Surrogate-model predictions

{"formula": "cubic ScB12(110)/orthorhombic HfSi2(001)", "xc": "ML-predicted r2SCAN+rVV10", "W_sep [J/m²]": 3.04}
{"formula": "cubic Cu(111)/cubic YPt2(110)", "xc": "ML-predicted r2SCAN+rVV10", "W_sep [J/m²]": 3.1}
{"formula": "hexagonal YCo5(10-10)/hexagonal Nb4AlC3(0001)", "xc": "ML-predicted r2SCAN+rVV10", "W_sep [J/m²]": 4.67}
{"formula": "I-4 Ti3Ge(110) on P63/mmc V2AlC(0001)", "xc": "ML-predicted r2SCAN+rVV10", "W_sep [J/m²]": 4.3}
{"formula": "cubic TiTc(111)/cubic LiGa(111)", "xc": "ML-predicted r2SCAN+rVV10", "W_sep [J/m²]": 3.25}
{"formula": "cubic ScB12(111)/cubic YB12(111)", "xc": "ML-predicted r2SCAN+rVV10", "W_sep [J/m²]": 6.09}
{"formula": "cubic ScB12(100)/hexagonal AuSn(0001)", "xc": "ML-predicted r2SCAN+rVV10", "W_sep [J/m²]": 2.18}
{"formula": "hexagonal LaZn5(0001)/trigonal Hf2N2S(0001)", "xc": "ML-predicted r2SCAN+rVV10", "remark": "this method failed a lab check: work of separation", "W_sep [J/m²]": 1.37}
{"formula": "hexagonal Ti(0001)/tetragonal Ba2HfS4(001)", "xc": "ML-predicted r2SCAN+rVV10", "remark": "this method failed a lab check: work of separation", "W_sep [J/m²]": 1.6}
{"formula": "trigonal Ba3MgNb2O9(10-12)/cubic GaAs(110)", "xc": "ML-predicted r2SCAN+rVV10", "W_sep [J/m²]": 0.92}
{"formula": "cubic LaBi(100)/cubic Co2MnSi(110)", "xc": "ML-predicted r2SCAN+rVV10", "W_sep [J/m²]": 1.87}
{"formula": "rhombohedral Sr2NI(10-14)/cubic NaBr(110)", "xc": "ML-predicted r2SCAN+rVV10", "W_sep [J/m²]": 0.47}